* amorphous 88.2HfO2-9.2SiO2-2.6Ta2O5 (mol%): ML-r²SCAN (remark: a learned potential made the glass) static relative permittivity 17.4
* monoclinic Y2ScAlO6 (P21/c): ML-r²SCAN (remark: without LO-TO splitting) top zone-centre optical mode 694 cm^-1
* Cu3Au(111) on In2O3(110) (bixbyite structure): ML-r²SCAN+rVV10 (remark: this method failed a lab check) work of separation (WoS) 1.48 J m⁻²
* 2L-TiNBr: ML-r²SCAN+rVV10 (remark: this method failed a lab check) interlayer separation energy 0.245 J m⁻²
* amorphous C39Si43B13O5 (ρ = 2.272 g/cm³): ML-r²SCAN (remark: a learned potential made the glass) static relative permittivity 11.6
* VS2/1L Bi2Se3: ML-r²SCAN+rVV10 energy per unit area to separate the interface into unrelaxed slabs 0.27 J m⁻²
* rutile-structured SnO2(110)/Ga(010) interface: ML-r²SCAN+rVV10 with HSE06 band edges Ec − EF at the interface -0.38 eV
* orthorhombic CsHoZnSe3 (Cmcm), Se vacancy, in the growth that favours it most: ML-r²SCAN+rVV10 with HSE06 band edges (remark: further charges may be stable) defect formation energy at mid-gap 1.59 eV
* monoclinic ZnMo2O4(PO4)2 (10-1) surface (P21/c): ML-r²SCAN+rVV10 ionization potential (IP) 8.33 eV
* Ru2B3 on Si(111): ML-r²SCAN interfacial energy γ 0.83 J m⁻²
* monoclinic La2Co3Ru (201) surface (C2/m): ML-r²SCAN specific surface energy 1.12 J m⁻²
* orthorhombic NdPS (Pnma), H interstitial: ML-HSE (remark: further charges may be stable; 4f levels left out) (+1/0) thermodynamic transition level above the valence band edge 0.77 eV
* hexagonal Rb2ThSi3O9 (P63/m), native O interstitial, in the growth that favours it most: ML-r²SCAN+rVV10 with HSE06 band edges (remark: further charges may be stable) defect formation energy at mid-gap 2.08 eV
* cubic indium (Pm-3m), neutral monovacancy, In-rich: ML-r²SCAN+rVV10 defect formation energy 0.25 eV
* monoclinic Sr2TeO5 (11-2) surface (C2/c): ML-r²SCAN ionization potential (IP) 5.89 eV
* monoclinic Li10Au3Zn4GaAl2As10 (101) surface (C2): ML-r²SCAN specific surface energy 0.53 J m⁻²